Estimates, from a fitted model

Nominal ML-estimated band-gap energy of Nb2O13S4: 3.67 eV
Nominal ML-estimated band-gap energy of CaNd2Ge2.4Pt0.6O10: 3.20 eV
Nominal ML-estimated Debye characteristic temperature of VAlTi2: 414 kelvins
Nominal ML-estimated highest zone-centre phonon frequency of Ba2Mg2TeSe5O16: 867 wavenumbers
Nominal ML-estimated room-temperature thermal conductivity of scandium pyrogermanate: 9.1 W/mK
Nominal ML-estimated band-gap energy of Cs2Te3Se4 (Ibam, orthorhombic): 1.47 eV
Nominal ML-estimated transverse sound velocity of NaH2I3: 1.12 km s⁻¹
Nominal ML-estimated static relative permittivity of Mn2YTaO6: 28.8
Nominal ML-estimated Young's modulus of Ti0.82W0.18C: 490 GPa
Nominal ML-estimated direct gap of Ge3.76Sn0.24P2.65: 2.4 eV
Nominal ML-estimated Debye characteristic temperature of Nb0.8256Mo0.0344CoSb: 395 kelvins
Nominal ML-estimated C_11 of TaScDy2O7: 270 GPa